Machine-learning estimates, not calculations

Ca (111) deposited on LiF (110) by estimated r2SCAN+rVV10 (remark: this method failed a lab check: a work of adhesion's change between two substrates) -> work of interfacial separation per unit area 0.59 J m⁻²
P63/mmc Ru(10-11) on Pmc21 AlGaN2(100) [wurtzite (11-20)] by estimated r2SCAN+rVV10 (remark: this method failed a lab check: work of separation) -> interface separation energy 2.89 J m⁻²
TiSe (10-10)/ZrSe2 (0001) junction by estimated r2SCAN+rVV10 (remark: this method failed a lab check: work of separation) -> interface separation energy 0.3 J m⁻²
I4/mmm MoSi2(101) on P213 CoSi(100) by estimated r2SCAN+rVV10 -> interface separation energy 3.39 J m⁻²
Fm-3m Li2S(110) on Pnma MoO3(100) by estimated r2SCAN+rVV10 -> interface separation energy 0.59 J m⁻²
TiSb2 (112)/Co2MnSi (110) junction by estimated r2SCAN+rVV10 -> interface separation energy 2.47 J m⁻²
PtCoO2 (0001)/Pd (100) junction by estimated r2SCAN+rVV10 -> interface separation energy 4.85 J m⁻²
KMgF3 (110)/Sr2Nb2O7 (010) junction by estimated r2SCAN+rVV10 -> interface separation energy 0.83 J m⁻²
Ir2Si (001)/PtGe (001) junction by estimated r2SCAN+rVV10 -> interface separation energy 3.12 J m⁻²
Na (100)/RuSi (100) junction by estimated r2SCAN+rVV10 (remark: this method failed a lab check: work of separation) -> interface separation energy 1.46 J m⁻²
Sr3V2O8 (01-12)/ZnPtF6 (01-12) junction by estimated r2SCAN+rVV10 -> interface separation energy 0.86 J m⁻²
InP (110)/ZnIn2Te4 (100) junction by estimated r2SCAN+rVV10 -> interface separation energy 0.55 J m⁻²
Ta2C (01-11)/ZnO (10-10) junction by estimated r2SCAN+rVV10 (remark: this method failed a lab check: work of separation) -> interface separation energy 2.52 J m⁻²
LuS (100)/Ni2In3 (0001) junction by estimated r2SCAN+rVV10 -> interface separation energy 1.54 J m⁻²
MgPd (111)/AlAs (111)B junction by estimated r2SCAN+rVV10 (remark: this method failed a lab check: work of separation) -> interface separation energy 2.26 J m⁻²
bcc W (111)/ScPd3 (100) junction by estimated r2SCAN+rVV10 -> interface separation energy 4.02 J m⁻²
P63/mmc Tc(0001) on Fddd TiGe2(111) by estimated r2SCAN+rVV10 -> interface separation energy 3.35 J m⁻²
P6/mmm NdGa2(10-11) on I4/mmm Tb2O2Te(101) by estimated r2SCAN+rVV10 (remark: this method failed a lab check: work of separation) -> interface separation energy 1.41 J m⁻²
P-6m2 TaN(10-11) on Fd-3m Ge(100) by estimated r2SCAN+rVV10 (remark: this method failed a lab check: work of separation) -> interface separation energy 2.72 J m⁻²
BiTi8O7 (010)/TcP3 (100) junction by estimated r2SCAN+rVV10 (remark: this method failed a lab check: work of separation) -> interface separation energy 1.83 J m⁻²
Nb5Te4 (110)/Ag2F (10-10) junction by estimated r2SCAN+rVV10 -> interface separation energy 1.06 J m⁻²
MnSb (10-10)/Pt2Ge (10-11) junction by estimated r2SCAN+rVV10 -> interface separation energy 2.26 J m⁻²
Ag3Sn (001)/RbO (011) junction by estimated r2SCAN+rVV10 (remark: this method failed a lab check: work of separation) -> interface separation energy 0.48 J m⁻²
YNi2 (111)/CrBr3 (0001) junction by estimated r2SCAN+rVV10 (remark: this method failed a lab check: work of separation) -> interface separation energy 0.97 J m⁻²